* Ga2Se5 in P21212, (111)-oriented surface, from the bulk band edges: ML-HSE06 hybrid DFT ionization potential 5.93 eV
* Be2Sn2Sb3As in C2, (100)-oriented surface, from the bulk band edges: ML-HSE06 hybrid DFT ionization potential 4.84 eV
* Mn2GeO4 in I-42d, (001)-oriented surface, from the bulk band edges: ML-r2SCAN meta-GGA ionization potential 6.09 eV
* La3YGa4O12 in R3c, (10-14)-oriented surface, from the bulk band edges: ML-r2SCAN meta-GGA ionization potential 6.57 eV
* LaAsO4 in C2/c, (010)-oriented surface, from the bulk band edges: ML-r2SCAN meta-GGA ionization potential 7.57 eV
* RbTaTi2O8 in Pnma, (210) surface, from the bulk band edges: ML-r2SCAN meta-GGA ionization potential 6.95 eV
* LaFeO3 in Pnma, (001) surface, from the bulk band edges: ML-HSE06 hybrid DFT ionization potential 6.26 eV
* C4H6NiN8 in I41/a, (100)-oriented surface, from the bulk band edges: ML-r2SCAN+rVV10 ionization potential 5.76 eV
* WSb2O8 in Cmcm, (001)-oriented surface, from the bulk band edges: ML-HSE06 hybrid DFT ionization potential 8.97 eV
* TlH2 in C2/c, (111)-oriented surface, from the bulk band edges: ML-r2SCAN meta-GGA ionization potential 5.07 eV
* BeYInS4 in Imma, (011)-oriented surface, from the bulk band edges: ML-r2SCAN meta-GGA ionization potential 5.50 eV
* Ag2AlSbS4 in Pmn21, (010)-oriented surface, from the bulk band edges: ML-r2SCAN+rVV10 ionization potential 5.79 eV